Estimates for ideal, clean interfaces

* KCl(100) (Fm-3m) on top of HgCdO2(010) (C2/m): surrogate r2SCAN+rVV10 interfacial work of separation 0.41 J m-2
* TaN(10-10) (P-6m2) on top of Cd(0001) (P63/mmc): surrogate r2SCAN+rVV10 interfacial work of separation 0.84 J m-2
* Ni3S2(10-11) (R32) on top of SrSnO3(001) (Pnma): surrogate r2SCAN+rVV10 (remark: this method failed a lab check: work of separation) interfacial work of separation 0.86 J m-2
* Ti5Si3(10-10) (P63/mcm) on top of Xe(110) (Fm-3m): surrogate r2SCAN+rVV10 (remark: this method failed a lab check: work of separation) interfacial work of separation 0.32 J m-2
* LaPd3(111) (Pm-3m) on top of TiS2(0001) (P-3m1): surrogate r2SCAN+rVV10 (remark: this method failed a lab check: work of separation) interfacial work of separation 1.78 J m-2
* ThTe(111) (Pm-3m) on top of PtAl(110) (P213): surrogate r2SCAN+rVV10 interfacial work of separation 3.34 J m-2
* Ti3O(10-10) (P-31c) on top of Cd(10-10) (P63/mmc): surrogate r2SCAN+rVV10 interfacial work of separation 2.53 J m-2
* W(110) on O-ended PtCoO2(0001) (delafossite structure): surrogate r2SCAN+rVV10 (remark: this method has passed no lab check, and failed one on pairs that react) interfacial work of separation 4.21 J m-2
* Al2O3(0001) (R-3c) on top of SrAl4O7(110) (C2/c): surrogate r2SCAN+rVV10 interfacial work of separation 2.36 J m-2
* Si-ended La2SiO5(010) (X1 oxyorthosilicate structure)–Y(0001) interface: surrogate r2SCAN+rVV10 (remark: this method failed a lab check: a work of adhesion's change between two substrates) interfacial work of separation 1.36 J m-2
* InP(110) (F-43m) on top of Sr2SnS4(010) (Ama2): surrogate r2SCAN+rVV10 interfacial work of separation 0.78 J m-2
* LaMg3(100) (Fm-3m) on top of YB2(11-20) (P6/mmm): surrogate r2SCAN+rVV10 interfacial work of separation 2.21 J m-2
* P63/mmc RhTe(10-10) on P-4m2 AlInAs2(001) [zincblende (100)]: surrogate r2SCAN+rVV10 (remark: this method failed a lab check: work of separation) interfacial work of separation 0.76 J m-2
* MoP(0001) (P-6m2) on top of ZrW2(111) (Fd-3m): surrogate r2SCAN+rVV10 interfacial work of separation 6.72 J m-2
* Fe(110) (Im-3m) on top of SiO2(10-11) (P3221): surrogate r2SCAN+rVV10 (remark: this method failed a lab check: work of separation) interfacial work of separation 2.6 J m-2
* Pa-3 CuS2(100) on R32 Ni3S2(10-11): surrogate r2SCAN+rVV10 interfacial work of separation 1.34 J m-2